Surrogate-model predictions

[ML-r2SCAN] 3C-SiC, C-site Na with an adjacent C vacancy with charge -1: diffusion barrier = 4.45 eV
[estimated HSE06] SiGe, ordered as zinc blende (the real alloy is random), complex of substitutional bismuth on the germanium sublattice and a Cu_i interstitial (remark: shallow levels aren't counted): +2/0 charge-state transition energy above the VBM = 0.59 eV
[estimated HSE06] bulk 2H-MoS2, Li_Mo-V_Mo pair: neutral binding energy = 2.1 eV
[ML-estimated HSE06] beta-Si3N4, In occupying one Si site and a vacancy left by a missing Si atom side by side: binding energy for E_F pinned at the valence band's top = 2.08 eV
[surrogate HSE06] anatase TiO2 in I41/amd, Y on the Ti sublattice directly beside a single La atom replacing Ti: association energy for La_Ti(+1) + Y_Ti(+1) → La_Ti–Y_Ti(+2) = 0.23 eV
[ML-r2SCAN] ZnTe in F-43m, +3 state of mobile interstitial La, zinc-blende: rate-limiting migration barrier = 1.38 eV
[estimated HSE06] sapphire (Al2O3), nearest-neighbour configuration of the Mg-on-Al substitution and Fe on the Al sublattice: binding energy with the Fermi level at the valence band's top = 0.15 eV
[ML-HSE06] baddeleyite-type HfO2, Li on the Hf sublattice and Si at a site normally held by O on neighbouring sites: E_B (neutral) = 7.98 eV
[estimated HSE06] quartz (SiO2) in P3221, K interstitial and one C atom in an interstitial position side by side: charge-conserving binding energy for C_i(-1) + K_i(+1) → C_i–K_i(0) = 2.11 eV
[ML-predicted HSE06] Hf0.5Zr0.5O2 in hafnia's polar orthorhombic form, with Hf and Zr in alternate (001) planes, Sr_Hf-W_Hf pair: binding energy for E_F pinned at the host's own trapped hole's level = -0.23 eV
[ML-predicted HSE06] β-Ga2O3, Ni on Ga's site next to Sr on Ga's site (remark: shallow levels aren't counted): transition level above valence band (-1/-2) = 2.01 eV
[estimated HSE06] diamond, S_C-Na_i pair: energy lowering upon pairing, S_C(+2) + Na_i(+1) → S_C–Na_i(+3) = -2.32 eV
[ML-HSE06] zinc-blende ZnS, one Al atom in place of a host Zn atom directly beside interstitial Ni (remark: shallow levels aren't counted): +3/+2 charge-state transition energy above the VBM = 0.16 eV
[ML-HSE06] quartz-type GeO2, Ta occupying one Ge site directly beside a single Ga atom replacing Ge (remark: shallow levels aren't counted): ε(+1/0) above the valence band maximum = 0.7 eV
[surrogate HSE06] monoclinic ZrO2 in P21/c, Fe on Zr's site next to interstitial F: binding energy associated with Fe_Zr(+1) + F_i(+1) → Fe_Zr–F_i(+2) = 0.05 eV
[estimated HSE06] HfSiO4 in I41/amd, +3 state of the P interstitial, zircon-type: migration enthalpy = 1.77 eV
[ML-predicted r2SCAN] La2O3, vacancy-assisted Se on O sites (with V_O) [+2], hexagonal: long-range migration barrier = 1.91 eV
[estimated r2SCAN] BN, +3 state of interstitial Cr, hexagonal: kinetic barrier to long-range diffusion = 0.88 eV
[surrogate HSE06] zinc-blende InP, S occupying one P site directly beside Ga on the P sublattice: stabilization energy of the pair in Ga_P(-2) + S_P(+1) → Ga_P–S_P(-1) = 0.55 eV
[ML-HSE06] silicon, Mg_Si-F_i complex: binding energy (positive if they attract) (Mg_Si(0) + F_i(+1) → Mg_Si–F_i(+1)) = 1.64 eV
[surrogate HSE06] CuAu-type InGaAs2, Si_In-Li_i pair, an ordered alloy: neutral complex dissociation energy = -0.4 eV
[surrogate HSE06] zinc-blende GaP, vacant Ga site beside Ca substituting for Ga: neutral complex dissociation energy = 1.33 eV
[ML-HSE06] wurtzite AlN, niobium at an aluminum site beside calcium at an aluminum site (remark: shallow levels aren't counted): ε(+2/+1) above the valence band maximum = 0.19 eV
[estimated r2SCAN] SnO in P4/nmm, +1 state of diffusing Pt interstitials, tetragonal: migration barrier = 0.74 eV